Crystal  Space group  System  Functional  Remark  Result
melt-quenched amorphous La–Hf–O (36.7 at.% La, 2.8 at.% Hf and 60.6 at.% O)  -  -  ML-r2SCAN+rVV10  a learned potential made the glass  modulus of elasticity 80 GPa
BaZn2(PO4)2  P21/c  In on Zn's site, in the growth that favours it most  ML-r2SCAN with HSE06 band edges  further charges may be stable  formation energy with the Fermi level at midgap 0.39 eV
intermetallic Sc4Pt9Al24  P-1, triclinic  -  ML-r²SCAN  -  incompressibility 136 GPa
(001) intermetallic NiSn4 surface  P4/mmm, tetragonal  -  ML-RPBE  -  work function Φ 4.09 eV